formula, space group, functional, fraction of incident sunlight absorbed by an opaque specimen [%]
Al8ZnAg3Au24, Cmm2, ML-DFT-r2SCAN, 25.0
Ag4Au5Zn, P4/mmm, ML-DFT-r2SCAN, 15.3
Ba2PdGe3, Pmm2, ML-DFT-r2SCAN, 55.5
Zr4Co9Pd2S13, Pc, ML-DFT-r2SCAN, 55.6
B3Bi, Pmmn, ML-DFT-r2SCAN, 51.9
Y3IrRh2, Cmmm, ML-DFT-r2SCAN, 38.9
La2Hf2Ga4Ni, I4/mcm, ML-DFT-r2SCAN, 44.3
V2Zn2Cu2Ag, Cmmm, ML-DFT-r2SCAN, 36.2
Y4VFeGe8Ru3W3, I-4m2, ML-DFT-r2SCAN, 46.8
MgCaGe4, Immm, ML-DFT-r2SCAN, 40.8
YMn11Ag, P21/c, ML-DFT-r2SCAN, 45.0
Hf3OAl3, Cmcm, ML-DFT-r2SCAN, 46.1
Dy2Ir3PtRh2Pb, Pmm2, ML-DFT-r2SCAN, 37.1
ScNi3PtB, P6/mmm, ML-DFT-r2SCAN, 37.4
CaZrPd6, P4/mmm, ML-DFT-r2SCAN, 46.8
MgNb4Pt5, P4/mmm, ML-DFT-r2SCAN, 35.1